Machine-learning estimates for materials that may not exist (not simulated directly):

When the cubic rubidium hexachloroplatinate (111)/cubic silver chloride (110) interface is calculated with ML-r²SCAN+rVV10 with HSE06 band edges, the valence offset (film less substrate) is -1.6 eV.

When the BiCuS$_{2}$ (001)/CuGaO$_{2}$ (01$\bar{1}$2) interface, fit 2 is calculated with ML-r²SCAN+rVV10 with HSE06 band edges, the valence offset (film less substrate) is 0.0 eV.

We ran ML-r²SCAN+rVV10 with HSE06 band edges on the MgS (100)/triclinic HfZrO$_{4}$ (001) [baddeleyite (001)] interface and found that its valence offset (film less substrate) is 1.5 eV.

We ran ML-r²SCAN+rVV10 with HSE06 band edges on the TeO$_{2}$ (101)/CaSb$_{2}$O$_{6}$ (10$\bar{1}$1) interface and found that its valence offset (film less substrate) is 1.3 eV.

When Fm-3m SrF2(111) on F-43m SiGe(110) is calculated with ML-r²SCAN+rVV10 with HSE06 band edges, the valence offset (film less substrate) is -6.1 eV.

When the Pb$_{2}$O$_{3}$ (100)/GaAs (100) interface is calculated with ML-r²SCAN+rVV10 with HSE06 band edges, the valence offset (film less substrate) is -1.3 eV.

When the Ag$_{3}$PO$_{4}$ (110)/RbLaO$_{2}$ (10$\bar{1}$4) interface is calculated with ML-r²SCAN+rVV10 with HSE06 band edges, the valence offset (film less substrate) is -0.2 eV.

We ran ML-r²SCAN+rVV10 with HSE06 band edges on the Li$_{2}$O (111)/Ba$_{2}$ZnAs$_{2}$ (110) interface and found that its valence offset (film less substrate) is -3.0 eV.